Estimates, from a fitted model

ML-estimated band gap [eV]:
CaMg$_{1.6}$Sr$_{0.4}$N$_2$, 2.97
GeO$_6$Sb$_2$, 3.15
SrTi$_{0.92}$Zr$_{0.08}$O$_3$, 3.23
NaO$_{12}$Ta$_3$Te$_2$, 4.09
BiCrS$_3$, 0.63
BiBrFeSe$_2$, 0.94
SiAs$_{0.15}$C$_{0.85}$, 2.56
CdS0.43Te0.57, 1.55
AgCl$_{12}$Cs$_4$Sb$_2$, 2.25
Rb2Gd4Ag4S9, 2.25
Ba2AsN3, 2.35
ZnO0.2S0.8, 3.09
RbTb2Ag3Se5 (Cmcm), 1.74
CuIn$_{0.97}$Ga$_{0.03}$Se$_2$, 1.03
H$_2$Te, 3.23
GdTlGe2Se4, 1.10